These calculated values have been blurred a little, so none is exact.

This section concerns an Ir(001)/GeO2(100) (rutile structure) stack, whose n-SBH in approximate r2SCAN+rVV10 with HSE06 band edges is about 1.0 eV.
Density functional theory with approximate r2SCAN+rVV10 with HSE06 band edges puts the n-SBH for a Ru(0001)/BaO-terminated BaZrO3(001) (cubic perovskite structure) stack at 2.5 eV.
The band offset CBM(La0.5Tb0.5O1.09N0.27) − CBM(Si) that approximate r2SCAN with hybrid band edges assigns to the Si/La0.5Tb0.5O1.09N0.27 interface (remark: a learned potential made the glass; this method failed its lab check; 4f levels left out) is 1.35 eV.
The n-SBH obtained with approximate r2SCAN with HSE06 band edges for V2AlC on AlSb(001) (remark: this method failed its lab check) is 0.80 eV.
Method: approximate r2SCAN+rVV10 with HSE06 band edges; property: n-SBH; structure: the hexagonal NbSi2(0001)/cubic Cs2TeCl6(111) interface (remark: this method failed a lab check: a barrier's change between two metals on one substrate); value: 1.12 eV.
The approximate r2SCAN with HSE06 band edges prediction for the n-SBH of VB on AlAs(001) (remark: this method failed its lab check) is about 0.69 eV.
At the approximate r2SCAN+rVV10 with HSE06 band edges level, the n-SBH for a Ru(0001)/BaF2(111) (fluorite structure) stack is about 3.5 eV.
